Surrogate-model predictions for materials that may not exist:

KMg$_{6}$Cr$_{4}$Cu$_{2}$Cl$_{20}$ (space group P2$_{1}$/c, #14) | ML-HSE06 | estimated E$_{g}$^dir: 1.91 eV
ordered RbYSe$_{1.5}$S$_{0.5}$ (space group P1, #1) | ML-HSE06 | estimated E$_{g}$^dir: 3.13 eV
Cd$_{3}$TeSe$_{2}$ (space group Imm2, #44) | ML-HSE06 | estimated E$_{g}$^dir: 1.38 eV
RbNb2PSe10 (space group Pc) | ML-r2SCAN+rVV10 | estimated E$_{g}$^dir: 1.30 eV
Sr3TeO6 (space group P-1) | ML-HSE06 | estimated E$_{g}$^dir: 5.19 eV
NaAs4S6Br (space group C2/m) | ML-HSE06+D3 | estimated E$_{g}$^dir: 2.31 eV
FrNbBr$_{3}$Cl$_{3}$ (space group R3m, #160) | ML-r2SCAN+rVV10 | estimated E$_{g}$^dir: 1.81 eV
Sr$_{2}$LaCl$_{7}$ (space group P2$_{1}$/c, #14) | ML-HSE06 | estimated E$_{g}$^dir: 6.03 eV
Sb$_{3}$F$_{8}$ (space group P2$_{1}$/c, #14) | ML-r2SCAN+U | estimated E$_{g}$^dir: 4.56 eV
B$_{6}$P (space group Cmce, #64) | ML-r2SCAN | estimated E$_{g}$^dir: 2.89 eV
La7GdO12 (space group Cm) | ML-HSE06 | estimated E$_{g}$^dir: 5.21 eV
AgUO$_{3}$Br (space group P2$_{1}$/m, #11) | ML-HSE06 | estimated E$_{g}$^dir: 2.77 eV